Rough figures, taken from calculations and perturbed at random.

The value we adopt for the approximate HSE06 energy of an interstitial in bulk InP relative to the main interface site of Cl_i at the In<sub>0.5</sub>Al<sub>0.5</sub>As/InP(001) heterointerface (areal density 1.43 × 10¹⁴ cm⁻²) (remark: a nearly equal site gives another shift) is about 0.76 eV.
As for Si<sub>0.5</sub>Ge<sub>0.5</sub> on (111) Si with Pb substitution for either Ge or Si at the interface (areal density 1.95 × 10¹⁴ cm⁻²) (remark: the alloy is an ordered stand-in), the energy for Si-site substitution in the sixth atomic plane of Si with respect to the main interfacial site with approximate r2SCAN comes out at about 0.1 eV.
Here the relative energy of an interstitial in bulk germanium (main interface site as zero) for Na in an interfacial interstitial site of the Ge-on-Si<sub>0.25</sub>Ge<sub>0.75</sub>(001) heterostructure (areal density 1.59 × 10¹⁴ cm⁻²) (remark: the alloy is an ordered stand-in) is given by approximate HSE06 as about 0.04 eV.
For interstitial Cu at the Si<sub>0.75</sub>Ge<sub>0.25</sub>/Si(001) interface (areal density 1.69 × 10¹⁴ cm⁻²) (remark: the alloy is an ordered stand-in), the energy of an interstitial at the interface relative to the main interface site at the approximate r2SCAN level of theory is about 0.0 eV.
The energy for Si-site substitution in the Si<sub>0.25</sub>Ge<sub>0.75</sub> interior with respect to the main interfacial site for N in place of Ge or Si at the interface of Ge on Si0.25Ge0.75(001) (1.59×10¹⁴ per cm²) (remark: another sort of site lies lower; the alloy is an ordered stand-in), according to approximate r2SCAN, is 0.1 eV.
Result for interstitial H at the Si<sub>0.5</sub>Ge<sub>0.5</sub>/Si(001) interface (areal density 1.69 × 10¹⁴ cm⁻²) (remark: the alloy is an ordered stand-in), approximate r2SCAN level, energy of an interstitial in bulk Si<sub>0.5</sub>Ge<sub>0.5</sub> relative to the main interface site: 0.15 eV.
The entry for interstitial Li at the Si<sub>0.75</sub>Ge<sub>0.25</sub>/Si(110) interface (areal density 1.19 × 10¹⁴ cm⁻²) (remark: the alloy is an ordered stand-in) records the approximate HSE06 relative energy of an interstitial in bulk silicon (main interface site as zero) as about 0.0 eV.
Approximate HSE06 energy at the Si site in the second atomic layer of Si<sub>0.75</sub>Ge<sub>0.25</sub> relative to the main interface site for indium occupying germanium or silicon sites at the interface of silicon grown on (001)-oriented Si<sub>0.75</sub>Ge<sub>0.25</sub> (areal density 1.66 × 10¹⁴ cm⁻²) (remark: the alloy is an ordered stand-in): about 0.03 eV.
For Cu as an interstitial at the interface of In0.5Al0.5As on In0.5Ga0.5As(001) (1.44×10¹⁴ per cm²), the approximate HSE06 energy of an interstitial in bulk In<sub>0.5</sub>Ga<sub>0.5</sub>As relative to the main interface site is about -0.13 eV.
Here the energy for Ge-site substitution in the Si<sub>0.25</sub>Ge<sub>0.75</sub> interior with respect to the main interfacial site for substitutional Mg on Ge or Si sites at the Ge/Si<sub>0.25</sub>Ge<sub>0.75</sub>(001) interface (areal density 1.59 × 10¹⁴ cm⁻²) (remark: the alloy is an ordered stand-in) is given by approximate r2SCAN as about 0.21 eV.
What does approximate r2SCAN give for the energy for Ge-site substitution in the Si<sub>0.5</sub>Ge<sub>0.5</sub> interior with respect to the main interfacial site of B_Ge or B_Si at the Si<sub>0.5</sub>Ge<sub>0.5</sub>/Ge(001) heterointerface (areal density 1.55 × 10¹⁴ cm⁻²) (remark: the alloy is an ordered stand-in)? 0.1 eV.
What does approximate HSE06 give for the energy change on moving the impurity from the main interface site to a substitutional site in the first germanium atomic layer of B in place of Ge or Si at the interface of Ge on Si(001) (1.69×10¹⁴ per cm²)? 0.0 eV.
The approximate r2SCAN result for the relative energy of an interstitial in bulk silicon (main interface site as zero) of interstitial Na at the Si<sub>0.5</sub>Ge<sub>0.5</sub>/Si(110) interface (areal density 1.19 × 10¹⁴ cm⁻²) (remark: the alloy is an ordered stand-in) is about 0.3 eV.
With exchange and correlation described by approximate HSE06, the relative energy when substituting for In in the first InP atomic layer (main interface site = 0) for boron sitting on aluminum or indium sites where the In<sub>0.5</sub>Al<sub>0.5</sub>As layer meets the underlying InP(001) (areal density 1.43 × 10¹⁴ cm⁻²) is about 0.08 eV.
